AuMnSe4 in P2/m, manganese–gold anti-site defect pair, charge: 0 | ML-DFT (r2SCAN) | formation energy of a close antisite pair 0.3 eV